Machine-learning estimates, not calculations

## yttrium aluminum oxide (Y$_3$Al$_5$O$_{12}$) (space group Ia$\bar{3}$d, no. 230), interstitial tungsten (W$_{\mathrm{i}}$) diffusion, garnet, q=+2
ML-estimated r2SCAN results
migration barrier: 1.32 eV

## yttrium fluoride (YF$_3$) (space group Pnma, no. 62), interstitial gold (Au$_{\mathrm{i}}$) diffusion, orthorhombic, q=-1
ML-r2SCAN results
migration barrier: 0.92 eV

## lanthanum aluminum oxide (LaAlO$_3$) (space group R$\bar{3}$c, no. 167), interstitial manganese (Mn$_{\mathrm{i}}$) diffusion, rhombohedral, q=0
ML-predicted HSE06 results
migration barrier: 1.25 eV

## Cu2O (space group Pn-3m), Ti migration by the interstitial mechanism, cuprite, charge +4
surrogate r2SCAN results
migration barrier: 1.05 eV

## HfO2 (space group P21/c), C migration by the vacancy mechanism, monoclinic, on O's site, paired with a vacancy of O, charge +2
estimated r2SCAN results
migration barrier: 2.44 eV

## indium oxide (In$_2$O$_3$) (space group Ia$\bar{3}$, no. 206), interstitial tantalum (Ta$_{\mathrm{i}}$) diffusion, bixbyite, q=+3
ML-predicted r2SCAN results
migration barrier: 1.81 eV

## titanium oxide (TiO$_2$) (space group P4$_2$/mnm, no. 136), interstitial tin (Sn$_{\mathrm{i}}$) diffusion, rutile, q=+2
ML-estimated HSE06 results
migration barrier: 1.39 eV

## magnesium oxide (MgO) (space group Fm$\bar{3}$m, no. 225), interstitial carbon (C$_{\mathrm{i}}$) diffusion, rock-salt, q=+2
estimated r2SCAN results
migration barrier: 2.3 eV

## zinc selenide (ZnSe) (space group F$\bar{4}$3m, no. 216), migration of the Si$_{\mathrm{Zn}}$–V$_{\mathrm{Zn}}$ pair, zinc-blende, q=0
estimated r2SCAN results
migration barrier: 1.9 eV

## ZnS (space group F-43m), Al migration by the interstitial mechanism, zinc-blende, charge +3
ML-predicted HSE06 results
migration barrier: 1.59 eV

## SiC (space group F$\bar{4}$3m, no. 216), migration of the In$_{\mathrm{Si}}$–V$_{\mathrm{Si}}$ pair, 3C, q=+1
ML-estimated r2SCAN results
migration barrier: 6.79 eV

## tin oxide (SnO$_2$) (space group P4$_2$/mnm, no. 136), migration of the As$_{\mathrm{O}}$–V$_{\mathrm{O}}$ pair, rutile, q=+1
ML-predicted HSE06 results
migration barrier: 2.59 eV